Machine-learning estimates, not calculations

According to ML-estimated r2SCAN+rVV10, matlockite-type PbBrF(001) with a tetragonal PdS(001) overlayer has a W_sep of 0.33 J/m2.
At the ML-estimated r2SCAN+rVV10 level, I4/mmm La2BiO2(101) on Pnma Ni2Ge(001) shows a W_sep of 1.96 J/m2.
At the ML-estimated r2SCAN+rVV10 level, rhombohedral KPrS2(0001) with an orthorhombic Pt3Ge2(001) overlayer (remark: this method failed a lab check: work of separation) shows a W_sep of 0.53 J/m2.
At the ML-estimated r2SCAN+rVV10 level, rock-salt NaI(100) with a tetragonal ZrO2(001) overlayer shows a W_sep of 0.29 J/m2.
According to ML-estimated r2SCAN+rVV10, cubic MnSe(100) with a cubic HoTl(110) overlayer (remark: this method failed a lab check: work of separation) has a W_sep of 1.4 J/m2.
According to ML-estimated r2SCAN+rVV10, Fm-3m NaCl(100) on I-42d MgGeP2(001) has a W_sep of 0.45 J/m2.
At the ML-estimated r2SCAN+rVV10 level, Pm-3m MgAu(100) on Fm-3m K2PtCl6(100) (remark: this method failed a lab check: work of separation) shows a W_sep of 0.55 J/m2.
According to ML-estimated r2SCAN+rVV10, Sc(0001) on Al2O3(11−20) (corundum structure) (remark: this method failed a lab check: a work of adhesion's change between two substrates) has a W_sep of 2.31 J/m2.
According to ML-estimated r2SCAN+rVV10, cubic Rb2S(110) with an A15 Nb3Te(100) overlayer (remark: this method failed a lab check: work of separation) has a W_sep of 1.11 J/m2.
At the ML-estimated r2SCAN+rVV10 level, Pbcn V2C(010) on R-3c ZnCO3(10-14) (remark: this method failed a lab check: work of separation) shows a W_sep of 1.9 J/m2.
According to ML-estimated r2SCAN+rVV10, P4/mmm TaRu(110) on P-3m1 Ni2In3(01-11) has a W_sep of 3.01 J/m2.
According to ML-estimated r2SCAN+rVV10, tetragonal BiOF(001) with a cubic HfW2(100) overlayer (remark: this method failed a lab check: work of separation) has a W_sep of 1.55 J/m2.
At the ML-estimated r2SCAN+rVV10 level, cubic Rb2PtCl6(100) with a tetragonal Ta2Se(001) overlayer (remark: this method failed a lab check: work of separation) shows a W_sep of 0.24 J/m2.
According to ML-estimated r2SCAN+rVV10, Bi(0001)/TiAl-terminated antiperovskite-structured Ti3AlN(111) (remark: this method has passed no lab check, and failed one on pairs that react) has a W_sep of 1.38 J/m2.
At the ML-estimated r2SCAN+rVV10 level, cubic CdTe(100) with a hexagonal PtSb(10-11) overlayer (remark: this method failed a lab check: work of separation) shows a W_sep of 0.96 J/m2.
According to ML-estimated r2SCAN+rVV10, Cu(001) on AlF3(11−20) (rhombohedral trifluoride structure) (remark: this method failed a lab check: a work of adhesion's change between two substrates) has a W_sep of 0.31 J/m2.
According to ML-estimated r2SCAN+rVV10, I4/mmm Th2N2Te(103) on Fm-3m Li2Te(111) has a W_sep of 0.67 J/m2.
According to ML-estimated r2SCAN+rVV10, cubic ZrRu(111) with a rock-salt HoS(100) overlayer has a W_sep of 2.55 J/m2.
At the ML-estimated r2SCAN+rVV10 level, AgMg(110)/β-YF3-structured YF3(010) (remark: this method failed a lab check: a work of adhesion's change between two substrates) shows a W_sep of 0.37 J/m2.
According to ML-estimated r2SCAN+rVV10, α-Ga(100) with a hexagonal TiB2(0001) overlayer has a W_sep of 3.9 J/m2.
According to ML-estimated r2SCAN+rVV10, Fd-3m YIr2(110) on P21/m ZrS3(001) (remark: this method failed a lab check: work of separation) has a W_sep of 2.23 J/m2.
At the ML-estimated r2SCAN+rVV10 level, β′-NbRu(110) with an orthorhombic ScGe(001) overlayer shows a W_sep of 3.23 J/m2.
At the ML-estimated r2SCAN+rVV10 level, orthorhombic BaI2(001) with a trigonal CaMg2N2(10-11) overlayer shows a W_sep of 0.36 J/m2.
According to ML-estimated r2SCAN+rVV10, orthorhombic PbCl2(001) with a hexagonal Ta5N6(0001) overlayer (remark: this method failed a lab check: work of separation) has a W_sep of 1.64 J/m2.